Yb₂(CN₂)₃ (R3̄c, No. 167) by ML-DFT (r2SCAN) → electron effective mass 21.8 m0
Ba3HfNb4O15 (P21) by ML-DFT (r2SCAN) → electron effective mass 1.33 m0
CdSbF₇ (Imma, No. 74) by ML-DFT (r2SCAN) → electron effective mass 0.70 m0
LuBeHO3 (Cm) by ML-DFT (r2SCAN) → electron effective mass 0.52 m0